These calculated values have been blurred a little, so none is exact

[approximate HSE] zircon-type ZrSiO4, complex formed by an aluminum atom occupying a silicon lattice site and a hydrogen interstitial: pair binding energy for (Al_Si-H_i) (q = 0) formed from Al_Si (q = -1) + H_i (q = +1) (> 0 is attractive) = 0.74 eV
[approximate HSE] zinc blende SiGe (space group F-43m, No. 216), complex formed by an arsenic atom occupying a silicon lattice site and an arsenic atom occupying a silicon lattice site, ordered alloy structure (remark: As_Si–As_Si can rearrange into a lower defect): pair binding energy for neutral defects (> 0 is attractive) = -0.09 eV
[approximate HSE] 4H-silicon carbide (space group P63mc, No. 186), complex formed by a boron atom occupying a silicon lattice site and a fluorine atom occupying a carbon lattice site: pair binding energy for (B_Si-F_C) (q = 0) formed from B_Si (q = -1) + F_C (q = +1) (> 0 is attractive) = 1.68 eV
[approximate HSE] zinc blende ZnS, zinc divacancy (remark: v_Zn–v_Zn can rearrange into a lower defect): pair binding energy for E_F at midgap (> 0 is attractive) = -0.72 eV